Within ML-r2SCAN+rVV10 with HSE06 band edges, a Fd-3m ZnGa2O4 (100)/R-3m BaSiF6 (10-10) junction is found to have a valence offset (film less substrate) of 2.07 eV.

the (110) N7Si4Ta surface (F-43m) (from the bulk band edges) was studied in ML-r2SCAN meta-GGA, where its ionization potential equals 6.38 eV.

Within ML-r2SCAN meta-GGA, ScTi2Fe18Co15Ir3 (P31m) is found to have a plasma frequency of 3.41 eV.

BaGa6LaNb (Immm) was studied in ML-r2SCAN meta-GGA, where its bulk modulus equals 68 GPa.

Within an ML model of a dielectric-dependent hybrid + spin-orbit coupling, a SrZr0.5Sn0.5O3/YScS3 heterostructure, (001) orientation, at the in-plane lattice constant of CaZr0.5Sn0.5O3 (remark: this method failed a lab check) is found to have an electron barrier from the first layer into the second of -1.27 eV.

Within ML-r2SCAN meta-GGA, Al4Hf3NiY2 (P-4m2) is found to have a shear modulus of 45.9 GPa.

a P6_3mc BeO (10-10)/Pnma Ca3AsN (110) junction, fit 3 was studied in ML-r2SCAN+rVV10 with HSE06 band edges, where its valence offset (film less substrate) equals -5.60 eV.

La8Ni11Zn4 (Ibam) was studied in ML-r2SCAN meta-GGA, where its predicted band gap equals 0.00 eV.

SrCaSeS (I-42m) was studied in ML-r2SCAN meta-GGA, where its bulk modulus equals 49.8 GPa.

Within ML-r2SCAN meta-GGA, the (001) B8Cu2S31Th35 surface (I4/m) is found to have a work function of 2.66 eV.

Within ML-HSE06 + spin-orbit coupling, an Al0.75Ga0.25Sb/AlP0.375Sb0.625 heterostructure, (110) orientation, at the in-plane lattice constant of InP (remark: this method failed a lab check) is found to have a hole barrier from the first layer into the second of 0.60 eV.

Within ML-r2SCAN meta-GGA, FeSnAs (Fmmm) is found to have a formation energy of 0.08 eV/atom.

a NaSbO3/BaZr0.5Ti0.5O3 heterostructure, (001) orientation, at the in-plane lattice constant of LaGaO3 was studied in an ML model of a dielectric-dependent hybrid + spin-orbit coupling (remark: this method failed a lab check), where its electron barrier from the first layer into the second equals 1.65 eV.

Within ML-r2SCAN with HSE06 band edges, interstitial N in ZnO (F-43m) (in the growth that favours it most) (remark: further charges may be stable) is found to have a formation energy with Fermi level in mid gap of 5.07 eV.

Within ML-r2SCAN meta-GGA, K6Tl4Se3S2 (Pnnm) is found to have a bulk modulus of 17.7 GPa.

Within ML-r2SCAN meta-GGA, AuLa on amorphous ZrO2 (remark: a learned potential made the glass) is found to have a unrelaxed work of separation of 3.18 J/m².